Estimates only: a machine-learned model predicted what each named method would give, and no value below is a calculation or measurement. Some random noise has been added.

Within ML-estimated HSE06, the complex binding energy for neutral pair from neutral constituents (energy released on pairing) for Sc on Si's site next to interstitial Nb in diamond cubic Si (Fd-3m) comes to 2.0 eV.
With ML-estimated HSE06, the total complex binding energy (summed formation energies of the neutral constituents minus that of the neutral cluster) for a dopant-vacancy complex of composition AlGa2V in germanium is 2.06 eV.
[ML-estimated HSE06] The interstitial-to-cluster binding energy for one silver atom in an interstitial position held at a vacancy with one N on neighbouring lattice sites in Ge (remark: all defects neutral) is 3.60 eV.
In this work, the binding energy Eb (energy released on pairing) for neutral defects for a S–Ga defect pair (S(Ge)–Ga(Ge)) in Ge at the ML-estimated HSE06 level is 1.55 eV.
